Rough figures, taken from calculations and perturbed at random

1. ordered zinc-blende In0.5Ga0.5As (space group P-4m2), Zn_{i} migration, q=+2: approximate HSE06 migration barrier in the (0 0 1) plane 0.72 eV
2. GaP (space group F-43m), H migration by the interstitial mechanism, zinc-blende, charge +1: approximate HSE06 barrier to long-range migration in three dimensions 0.73 eV
3. zircon-type ZrSiO4 (space group I41/amd), V_{O}-mediated C_{O} diffusion, q=-2: approximate r2SCAN barrier to long-range migration in three dimensions 3.67 eV
4. θ-Al2O3 (space group C2/m), V_{Al}-mediated Si_{Al} diffusion, q=-2: approximate r2SCAN barrier to migration in the [0 1 0] direction 3.04 eV
5. Si (space group Fd-3m), Sn migration by the vacancy mechanism, diamond-cubic, on Si's site, paired with a vacancy of Si, charge 0: approximate r2SCAN (remark: In r2SCAN, at the lowest form, the triplet lies only +0.04 eV from the closed shell before it relaxes, and it has a path only in the smaller cell) barrier to long-range migration in three dimensions 1.7 eV